Estimates, from a fitted model

# ML-estimated band gap [eV]; ML-estimated thermal conductivity [W/(m K)]; ML-estimated polycrystalline bulk modulus [GPa]
La0.06Pr2.94CBr5, 0.9, 0.83, 32.5
CuS4Ta, 1.2, 2.63, 52
Cs2CuS4V, 1.8, 1.02, 21.4
TlHgS2O6, 4.0, 0.90, 27.4
Cs2P2PdS6, 2.1, 0.95, 13.4
Ba2Rh0.2Ir0.8TaO6, 2.1, 3.32, 173
Zn2CrC3 (space group P63mc), 1.1, 8.8, 151
GaI1.2F1.8, 3.6, 1.98, 19.7